Machine-learning estimates (not first-principles results)

Q: What does an ML model of a dielectric-dependent hybrid + SOC give for β-Al1.25Ga0.75O3/β-Al0.5Ga1.5O3 on β-Al1.25In0.5Ga0.25O3(−201) (remark: this method failed a lab check)?
A: The valence band step from the second layer to the first layer is -0.3 eV.

Q: What does an ML model of a dielectric-dependent hybrid + SOC give for PbTiO₃/SrZrO₃ grown on SrTiO₃(001) (remark: this method failed a lab check)?
A: The valence band step from the second layer to the first layer is 1.6 eV.

Task: estimate the ML model of a dielectric-dependent hybrid + SOC result for SrSnO₃/LaScO₃ grown on BiInO₃(001) (remark: this method failed a lab check).
Answer: valence band step from the second layer to the first layer -0.6 eV

Task: estimate the ML model of a dielectric-dependent hybrid + SOC result for BaHf₀.₇₅Sn₀.₂₅O₃/K₀.₅Na₀.₅NbO₃ grown on PbSnO₃(001) (remark: this method failed a lab check).
Answer: valence band step from the second layer to the first layer -0.6 eV

Q: What does an ML model of a dielectric-dependent hybrid + SOC give for β-Al₀.₇₅Ga₁.₂₅O₃/β-Al₁.₅In₀.₂₅Ga₀.₂₅O₃ grown on β-AlScO₃(001) (remark: this method failed a lab check)?
A: The valence band step from the second layer to the first layer is 0.2 eV.

Task: estimate the ML model of a dielectric-dependent hybrid + SOC result for SrHfO3/BaHf0.75Sn0.25O3 on PbHf0.25Sn0.75O3(001) (remark: this method failed a lab check).
Answer: valence band step from the second layer to the first layer 0.0 eV

Task: estimate the ML model of a dielectric-dependent hybrid + SOC result for β-Al₁.₂₅Ga₀.₇₅O₃/β-In₀.₅Ga₁.₅O₃ grown on β-Ga₂O₃(001) (remark: this method failed a lab check).
Answer: valence band step from the second layer to the first layer -0.3 eV

Task: estimate the ML model of a dielectric-dependent hybrid + SOC result for PbHfO3/Sr0.5Pb0.5HfO3 on BiSc0.25In0.75O3(001) (remark: this method failed a lab check).
Answer: valence band step from the second layer to the first layer 0.0 eV

Task: estimate the ML model of a dielectric-dependent hybrid + SOC result for K₀.₅Ag₀.₅SbO₃/Ca₀.₅Pb₀.₅HfO₃ grown on SrSnO₃(001) (remark: this method failed a lab check).
Answer: valence band step from the second layer to the first layer -0.6 eV

Task: estimate the ML model of a dielectric-dependent hybrid + SOC result for PbHfO₃/Sr₀.₅Pb₀.₅Zr₀.₂₅Sn₀.₇₅O₃ grown on KNbO₃(001) (remark: this method failed a lab check).
Answer: valence band step from the second layer to the first layer 0.2 eV

Q: What does an ML model of a dielectric-dependent hybrid + SOC give for Ba₀.₅Pb₀.₅HfO₃/BiSc₀.₇₅In₀.₂₅O₃ grown on LaScO₃(001) (remark: this method failed a lab check)?
A: The valence band step from the second layer to the first layer is -0.3 eV.

Q: What does an ML model of a dielectric-dependent hybrid + SOC give for PbHfO₃/La₀.₅Y₀.₅ScO₃ grown on BiScO₃(001) (remark: this method failed a lab check)?
A: The valence band step from the second layer to the first layer is 0.8 eV.